## LaSc2Cu (Immm)
ML-r²SCAN results
absorption of a small sphere in water (400 to 700 nm): 20.1 μm²/μm³

## La5Ir4PdAu4 (I4_1/a)
ML-r²SCAN results
interband ε2 (2 eV): 19.9

## LiFeP2O7 (P21), (10-2) surface
ML-r2SCAN+U results
filled surface states above valence top: 0.89 eV

## NbON (P2_1/c), at a temperature of 300 K
ML-r²SCAN results
frequency below which heat is carried (90%): 271 cm-1

## Ce2MnPtO6 (P21/c)
ML-r2SCAN+U results
lead of parallel spins over the best other order: -2 meV per magnetic atom

## Fe6Cu2Ni4Ag3Ru5 (Pm)
ML-r²SCAN results
resistivity times mean free path along best axis: 11.2 ×10⁻¹⁶ Ω m²

## InB2As3 (Cc)
ML-r2SCAN+rVV10 results
mean sound speed: 3.87 km/s

## Sb2Te4Mo2Pd27Au (P1)
ML-r²SCAN results
elastic constant (C44): 40.6 GPa